Surrogate-model predictions

formula  symmetry  system  method  result
low quartz (SiO2)  -  F–O complex (F(O)–O(i))  ML-predicted HSE  pairing energy for (F(O)-O(i))⁰ formed from F(O)⁺¹ + O(i)⁻¹ (positive means attraction) 3.35 eV
monoclinic Ga2O3  -  C–Co complex (C(O)–Co(i))  ML-predicted HSE  pairing energy for (C(O)-Co(i))⁰ formed from C(O)⁻¹ + Co(i)⁺¹ (positive means attraction) 1.27 eV
4H-SiC  No. 186  Cl–Ni complex (Cl(C)–Ni(i))  ML-HSE  pairing energy for (Cl(C)-Ni(i))⁺² formed from Cl(C)⁺² + Ni(i)⁰ (positive means attraction) 0.96 eV
corundum (Al2O3)  -  Ba–W complex (BaAl–WAl)  estimated HSE  pairing energy for (Ba(Al)-W(Al))⁺⁴ formed from Ba(Al)⁺¹ + W(Al)⁺³ (positive means attraction) -0.56 eV
monoclinic HfO2  P21/c  interstitial F next to interstitial Li  surrogate HSE  pairing energy for neutral pair from neutral constituents (positive means attraction) 4.83 eV
w-AlN  -  Ba–vacancy complex (BaAl–VAl)  surrogate HSE  pairing energy for (Ba(Al)-V(Al))⁺¹ formed from Ba(Al)⁰ + V(Al)⁺¹ (positive means attraction) 2.76 eV
sinoite (Si2N2O)  -  As–O complex (AsO–ON)  ML-estimated HSE  pairing energy for (As(O)-O(N))⁰ formed from As(O)⁻¹ + O(N)⁺¹ (positive means attraction) 1.4 eV
diamond cubic Si  -  Cl–Mn complex (Cl(Si)–Mn(i))  ML-estimated HSE  pairing energy for (Cl(Si)-Mn(i))⁰ formed from Cl(Si)⁰ + Mn(i)⁰ (positive means attraction) 1.85 eV
rutile SnO2  -  Mo–P complex (MoSn–PSn)  ML-HSE  pairing energy for (Mo(Sn)-P(Sn))⁺² formed from Mo(Sn)⁺¹ + P(Sn)⁺¹ (positive means attraction) -0.03 eV
wurtzite ZnO  P63mc  O on Zn's site next to interstitial H  ML-estimated HSE  pairing energy for (O(Zn)-H(i))⁺² formed from O(Zn)⁺¹ + H(i)⁺¹ (positive means attraction) 0.69 eV
zinc blende Si0.5Ge0.5  No. 216  Sb–N complex (Sb(Ge)–N(i)), an ordered alloy  estimated HSE  pairing energy for (Sb(Ge)-N(i))⁺¹ formed from Sb(Ge)⁺¹ + N(i)⁰ (positive means attraction) 0.14 eV
monoclinic ZrO2  P21/c  Mg on Zr's site next to interstitial Be  estimated HSE  pairing energy for (Mg(Zr)-Be(i))⁰ formed from Mg(Zr)⁻² + Be(i)⁺² (positive means attraction) 1.67 eV
zinc-blende GaAs  F-43m  Ag on Ga's site next to Be on Ga's site  ML-estimated HSE  pairing energy for (Ag(Ga)-Be(Ga))⁻² formed from Ag(Ga)⁻¹ + Be(Ga)⁻¹ (positive means attraction) -0.14 eV
α-BeO  -  P–C complex (P(O)–C(i))  ML-predicted HSE  pairing energy for neutral pair from neutral constituents (positive means attraction) 3.66 eV
wurtzite GaN  No. 186  Ge–Ti complex (GeGa–TiGa)  estimated HSE  pairing energy for EF at midgap (positive means attraction) -0.44 eV
bixbyite In2O3  Ia-3  Nb on In's site next to interstitial O  estimated HSE  pairing energy for (Nb(In)-O(i))⁺² formed from Nb(In)⁺² + O(i)⁰ (positive means attraction) 0.63 eV